| compound | symmetry | system | functional | remark | result |
|---|---|---|---|---|---|
| InAs₁₋ₓPₓ (x = 0.125)/InₓAl₁₋ₓAs (x = 0.25) heterojunction on a (001) GaP substrate | - | - | ML-HSE06 + spin-orbit coupling | this method failed a lab check | VBM of InAs₀.₈₇₅P₀.₁₂₅ relative to In₀.₂₅Al₀.₇₅As 0.6 eV |
| amorphous B–Y–Al–O–N (39.74 at.% B, 4.02 at.% Y, 0.89 at.% Al, 32.1 at.% O and 23.25 at.% N) | - | - | ML-r2SCAN with HSE06's shift | a learned potential made the glass; this method failed a lab check | estimated optical band gap (Tauc) 5.0 eV |
| tetragonal Br₄FNp | I4/m, no. 87 | (1 1 0) slab | ML-r2SCAN+rVV10 | - | surface energy σ 0.1 J/m2 |
| Y6BS5 | C2/m | - | ML-r²SCAN | - | plasma energy ħω_p 4.3 eV |
| monoclinic AsIn₂IrS₆ | Cm, no. 8 | - | ML-r²SCAN | - | r2SCAN high-frequency relative permittivity 10 |
| amorphous Zn–Ge–In–Al–O (24.7 at.% Zn, 7.8 at.% Ge, 6.9 at.% In, 3.9 at.% Al and 56.6 at.% O) | - | - | ML-r²SCAN | a learned potential made the glass | εs 12 |
| monoclinic AlGaN₂Pd₄Sc₄ | Pm, no. 6 | (0 0 1) slab | ML-r²SCAN | - | electron work function 3.8 eV |
| tetragonal S₃Sr | P4̄2₁m, no. 113 | N_S center, optimal growth conditions for forming the defect | ML-r2SCAN with HSE06 band edges | further charges may be stable | formation energy with the Fermi level at midgap 3.0 eV |